{"formula": "Mg0.9Ge0.1O1.1 on a 4H-SiC substrate", "xc": "ML-r2SCAN with hybrid band edges", "remark": "a learned potential made the glass; this method failed a lab check", "electron tunneling barrier [eV]": -0.17}
{"formula": "largely disordered PbAu in contact with Al2O3, with 4.5 O/nm² at the interface", "xc": "ML-r²SCAN", "remark": "a learned potential made the glass; this method failed a lab check", "effective work function of the metal on the dielectric [eV]": 5.18}
{"formula": "triclinic Na4Ca6Al3Sb3Pt2", "sg": "P-1, no. 2", "xc": "ML-r²SCAN", "G-modulus [GPa]": 21.4}
{"formula": "interface of AgNb0.5Sb0.5O3 with KTa0.25Sb0.75O3, (001) orientation, at the in-plane lattice constant of PbTiO3", "xc": "an ML model of a dielectric-dependent hybrid + SOC", "remark": "this method failed a lab check", "E_v(first layer) - E_v(second layer) [eV]": 0.98}
{"formula": "rhombohedral potassium rhodium bismuth oxide K2RhBi3O12", "sg": "R-3m, no. 166", "xc": "ML-HSE06", "predicted electronic band gap [eV]": 1.49}
{"formula": "monoclinic lithium yttrium silver sulfide LiY3Ag2S6", "sg": "Cm, no. 8", "xc": "ML-r2SCAN+rVV10", "G-modulus [GPa]": 25.1}
{"formula": "monoclinic CsClO2F", "sg": "P2_1/m, no. 11", "xc": "ML-r2SCAN+rVV10", "G-modulus [GPa]": 6.9}
{"formula": "ZrGa2 on BeTe(001)", "xc": "ML-r²SCAN", "interfacial energy σ [J/m^2]": 0.69}